Surrogate-model predictions

With ML-estimated r2SCAN+rVV10, we obtain for Co2Si-type Ni2Ge(100) grown on tetragonal Ir3Si(001) an interface separation energy of 4.2 J m⁻².
With ML-estimated r2SCAN+rVV10, we obtain for Fm-3m Ir2P(111) on I4/mmm ZrAl3(001) an interface separation energy of 4 J m⁻².
With ML-estimated r2SCAN+rVV10, we obtain for Fm-3m PtIn2(111) on P63/mmc Li3As(10-10) (remark: this method failed a lab check: work of separation) an interface separation energy of 1.1 J m⁻².
With ML-estimated r2SCAN+rVV10, we obtain for 3C-Ag(110) grown on hexagonal Hf5Si3(10-11) an interface separation energy of 2.8 J m⁻².
With ML-estimated r2SCAN+rVV10, we obtain for cubic ZrIr3(100) grown on tetragonal CuGaS2(110) (remark: this method failed a lab check: work of separation) an interface separation energy of 2.4 J m⁻².
Calculations on the O-ended PdCoO2(0001) (delafossite type)–RuAl(110) interface with ML-estimated r2SCAN+rVV10 (remark: this method has passed no lab check, and failed one on pairs that react) yield a work of interfacial separation per unit area of 3.7 J m⁻².
Calculations on tetragonal NbAs(001) grown on cubic CdS(110) with ML-estimated r2SCAN+rVV10 (remark: this method failed a lab check: work of separation) yield an interface separation energy of 2.3 J m⁻².
With ML-estimated r2SCAN+rVV10, we obtain for I-42m V3S(110) on Imm2 SrSi6N8(100) (remark: this method failed a lab check: work of separation) an interface separation energy of 2.6 J m⁻².
Calculations on tetragonal Pd4Se(001) grown on monoclinic HfS3(001) with ML-estimated r2SCAN+rVV10 (remark: this method failed a lab check: work of separation) yield an interface separation energy of 1.2 J m⁻².
With ML-estimated r2SCAN+rVV10, we obtain for Pm-3m LuMg(100) on P-4m2 InGaP2(001) [zincblende (100)] (remark: this method failed a lab check: work of separation) an interface separation energy of 3 J m⁻².
With ML-estimated r2SCAN+rVV10, we obtain for P63/mmc TlInS2(0001) on P41212 SiO2(100) an interface separation energy of 1 J m⁻².
With ML-estimated r2SCAN+rVV10, we obtain for Cmmm Ta5B6(010) on P63/mmc VP(10-10) an interface separation energy of 4.4 J m⁻².